{"compound": "Fm-3m Ag(100) on Pm-3m LuPd(111)", "method": "ML-r2SCAN+rVV10", "remark": "this method failed a lab check", "interface separation energy [J/m²]": 2.38}